Estimates for ideal, clean interfaces

Task: estimate the ML-predicted r²SCAN+rVV10 result for RbLaS2(10-11) (R-3m)/SnS(100) (Pnma).
Answer: work of separation W_sep 0.32 J m-2